Estimated by a model fitted to DFT

When Sr migration by the interstitial mechanism in ZrO2 (P42/nmc) (tetragonal, charge +2) is calculated with estimated DFT-HSE06, the migration barrier is 1.83 eV.
When the complex formed by hafnium-site magnesium and chromium at an interstitial site in m-HfO$_{2}$ is calculated with ML-DFT-HSE06, the binding energy ($\mathrm{Mg_{Hf}}$′′ + $\mathrm{Cr_{i}}^{•}$ -> ($\mathrm{Mg_{Hf}}$-$\mathrm{Cr_{i}}$)′, isolated defects minus complex) is 1.28 eV.
We ran surrogate DFT-HSE06 on the complex formed by a calcium vacancy and chromium at an interstitial site in fluorite CaF$_{2}$ and found that its binding energy (neutral pair from neutral constituents, isolated defects minus complex) is 10.35 eV.
When the complex formed by carbon-site indium and silicon-site nitrogen in 3C-SiC (F-43m, #216) is calculated with surrogate DFT-HSE06 (remark: shallow levels aren't counted), the double donor level (2+/+) above E$_{v}$ is 0.4 eV.
We ran estimated DFT-HSE06 on the complex formed by nitrogen-site chlorine and nitrogen-site silicon in wurtzite AlN (P6$_{3}$mc, #186) and found that its binding energy ($\mathrm{Cl_{N}}^{••}$ + $\mathrm{Si_{N}}^{••}$ -> ($\mathrm{Cl_{N}}$-$\mathrm{Si_{N}}$)$^{••••}$, isolated defects minus complex) is -1.24 eV.
When vacancy-assisted diffusion of substitutional arsenic on indium sites in In2 O3 (Ia-3, #206) (bixbyite, -3 charge state) is calculated with surrogate DFT-r2SCAN, the migration barrier is 2.23 eV.
When the complex formed by zirconium-site magnesium and oxygen-site phosphorus in ordered Hf$_{0.5}$Zr$_{0.5}$O$_{2}$ (Pc, #7) (modeled as an ordered alloy) is calculated with surrogate DFT-HSE06, the binding energy ($\mathrm{Mg_{Zr}}$′′ + $\mathrm{P_{O}}^{•••}$ -> ($\mathrm{Mg_{Zr}}$-$\mathrm{P_{O}}$)$^{•}$, isolated defects minus complex) is 2.19 eV.
When the complex formed by indium-site calcium and phosphorus-site fluorine in zinc blende InP (F-43m, #216) is calculated with surrogate DFT-HSE06, the binding energy ($\mathrm{Ca_{In}}$′ + $\mathrm{F_{P}}^{×}$ -> ($\mathrm{Ca_{In}}$-$\mathrm{F_{P}}$)′, isolated defects minus complex) is 1 eV.
When the complex formed by gallium-site cadmium and an oxygen vacancy in Ga1 In1 O4 Zn1 (P2/m, #10) (modeled as an ordered alloy) is calculated with ML-predicted DFT-HSE06, the binding energy (neutral pair from neutral constituents, isolated defects minus complex) is 2.63 eV.
When the complex formed by gallium-site cadmium and gallium-site copper in wurtzite GaN is calculated with ML-estimated DFT-HSE06, the binding energy (neutral pair from neutral constituents, isolated defects minus complex) is 0.41 eV.
We ran ML-estimated DFT-HSE06 on the complex formed by an oxygen vacancy and chlorine at an interstitial site in ceria (CeO$_{2}$) (Fm-3m, #225) and found that its binding energy (neutral pair from neutral constituents, isolated defects minus complex) is 1.33 eV.
When the complex formed by magnesium-site lanthanum and magnesium-site niobium in rock salt MgO is calculated with ML-predicted DFT-HSE06 (remark: shallow levels aren't counted), the double donor level (2+/+) above E$_{v}$ is 4.88 eV.
We ran ML-predicted DFT-HSE06 on Ge on La's site next to Ti on La's site in hexagonal La2O3 (P-3m1) and found that its binding energy ($\mathrm{Ge_{La}}$′′′ + $\mathrm{Ti_{La}}^{×}$ -> ($\mathrm{Ge_{La}}$-$\mathrm{Ti_{La}}$)′′′, isolated defects minus complex) is 0.44 eV.
When vacancy-assisted diffusion of substitutional arsenic on oxygen sites in O2 Ti1 (P4$_{2}$/mnm, #136) (rutile, +1 charge state) is calculated with ML-DFT-HSE06, the migration barrier is 1.89 eV.
We ran ML-DFT-HSE06 on vacancy-assisted diffusion of substitutional tellurium on oxygen sites in Al2 O3 (C2/m, #12) (θ-phase, neutral) and found that its migration barrier is 4.45 eV.
When Mg on Ga's site next to interstitial Cl in β-Ga2O3 (C2/m) is calculated with surrogate DFT-HSE06 (remark: shallow levels aren't counted), the acceptor level (0/−) above E$_{v}$ is 3.25 eV.